| Compound | Space group | Case | Method | Remark | Result |
|---|---|---|---|---|---|
| In₀.₇₅Al₀.₂₅As₀.₈₁₂₅P₀.₁₈₇₅/Hg₀.₃₇₅Mg₀.₆₂₅S₀.₅₆₂₅Se₀.₄₃₇₅ heterostructure on a (110) InP substrate | - | - | ML-HSE06 + spin-orbit coupling | this method failed a lab check | hole barrier from the first layer into the second 1.14 eV |
| (W,Sc)Ox-inserted amorphous SiO₂/HfO₂ (inserted cations: 75% W, 25% Sc) | - | - | ML-r2SCAN | a learned potential made the glass; this method failed a lab check; the HfO2 is largely crystalline | threshold shift -0.156 V |
| HfLuBa₂HO₅ | P1̄ | - | ML-r2SCAN | - | hole mass 1.97 m_e |
| (101̄2)-oriented IrRh₂Sc₃ surface | P3̄m1 | - | an ML model of the study of adsorption in HSE06+D4 (starting from r2SCAN's structures) | - | adsorption energy of O by HSE06+D4 -2.11 eV |
| ML SnS in contact with AuIn₂(111) | - | - | ML-r2SCAN+rVV10 | - | unrelaxed work of separation 0.59 J/m² |
| IrY on a HfO₂ substrate | - | - | ML-r2SCAN | a learned potential made the glass; this method failed a lab check | effective work function 3.45 eV |
| Ga₀.₁₅Sb₀.₀₅Se₀.₇₂S₀.₀₈ glass | - | - | ML-r2SCAN+D3 | a learned potential made the glass | formation energy -0.17 eV/atom |
| (100)-oriented Ni₂₄Mg₁₁TeO₃₆ surface | Fmm2 | - | ML-r2SCAN | - | surface energy 1.10 J/m2 |
| Pt(111)–Mo₂N(100) interface | - | - | ML-r2SCAN+rVV10 | this method failed a lab check | work of separation 4.07 J/m² |
| β-AlIn₀.₅Ga₀.₅O₃/β-Al₀.₇₅Ga₁.₂₅O₃ heterostructure on a (010) β-Ga₂O₃ substrate | - | - | an ML model of a dielectric-dependent hybrid + spin-orbit coupling | this method failed a lab check | hole barrier from the first layer into the second -0.07 eV |
| Ni₂Te₃O₈ | C2/c | F-for-O substitution, in the growth that favours it most | ML-r2SCAN with HSE06 band edges | further charges may be stable | formation energy with Fermi level in mid gap 0.70 eV |
| tetragonal Co₂B(101)/hexagonal BaAgP(101̄0) stack | - | - | ML-r2SCAN+rVV10 with HSE06 band edges | this method failed a lab check | electron barrier 0.67 eV |
| BiYF₆ | C2 | - | ML-r2SCAN+rVV10 | - | energy of formation -3.48 eV/atom |
| (101̄3)-oriented LuRbTe₂ surface | P6₃/mmc | - | ML-r2SCAN+rVV10 | - | ionization energy 4.13 eV |
| Ba2TeO5 | P1 | - | ML-r2SCAN | - | static permittivity 13.7 |
| AlGaAs₂(001) with a Pt₂Sn₃ overlayer | - | - | ML-r2SCAN with HSE06 band edges | this method failed a lab check | electron barrier 1.02 eV |
| In₀.₆₂Sn₀.₂₇Ga₀.₁₁O₁.₆₄ glass | - | - | ML-r2SCAN | a learned potential made the glass | static dielectric constant 15.4 |
| ZrPd3 on diamond(001) | - | - | ML-r2SCAN with HSE06 band edges | this method failed a lab check | electron barrier 4.33 eV |
| silicon aluminum oxynitride glass (Al/(Si+Al) = 0.14, N/(N+O) = 0.35) | - | - | an ML model of a learned potential | - | density 2.62 g/cm³ |
| Ni₃ZnS₄ | P3m1 | - | ML-r2SCAN+rVV10 | - | plasma frequency 2.21 eV |
| AlO | Pnnm | (010) surface, from the bulk band edges | ML-r2SCAN | - | ionization energy 6.68 eV |
| 2L-MgCl₂ (SG 164) | - | - | ML-r2SCAN+rVV10 | this method failed a lab check | work of separation 0.168 J/m² |
| CuAu(101)–graphite-structured C(0001) interface | - | - | ML-r2SCAN+rVV10 | this method failed a lab check | work of separation 0.47 J/m² |
| ML SnSe₂ in contact with ZrSiS | - | - | ML-r2SCAN+rVV10 with HSE06 band edges | this method failed a lab check | electron barrier 0.21 eV |